Machine-learning estimates, not calculations

* C [Fd-3m, cubic], Au(C)–H(i) center: surrogate DFT-HSE06 Eb for p-type limit, EF = Ev (positive means attraction) 1.56 eV
* m-ZrO2, Mo(Zr)–Fe(i) center: ML-estimated DFT-HSE06 Eb for Mo(Zr)[-] + Fe(i)[-] -> (Mo(Zr)–Fe(i))[2-] (positive means attraction) 0.56 eV